Surrogate-model predictions for possibly hypothetical materials (not simulated directly).

At the ML-r2SCAN+U level, Ni1 O4 Sc2 (Imma) (at 300 K) shows a LTC along the c-axis of 17.6 W m⁻¹ K⁻¹. According to ML-DFT-r2SCAN, Ca2HfZrO6 (P21/c) (at 300 K) has a LTC along the c-axis of 4.4 W m⁻¹ K⁻¹. At the ML-DFT-r2SCAN level, Na2ZrGe2O7 (R3m) (at 300 K) shows a LTC along the c-axis of 1.54 W m⁻¹ K⁻¹. At the ML-r2SCAN+rVV10 level, Ba4CaZnSbP3 (P21/m) (at 300 K) shows a LTC along the c-axis of 1.04 W m⁻¹ K⁻¹. According to ML-DFT-r2SCAN, TlInS2 (P63/mmc) (at 300 K) has a LTC along the c-axis of 0.91 W m⁻¹ K⁻¹. At the ML-r2SCAN+rVV10 level, Na2BeSiTe4 (I-4) (at 300 K) shows a LTC along the c-axis of 0.74 W m⁻¹ K⁻¹. According to ML-DFT-r2SCAN, Br18 Nb6 Rb2 Sr1 (R-3) (at 300 K) has a LTC along the c-axis of 0.54 W m⁻¹ K⁻¹. At the ML-r2SCAN+rVV10 level, Si1 Te4 Zn2 (I-42m) (at 300 K) shows a LTC along the c-axis of 6.2 W m⁻¹ K⁻¹.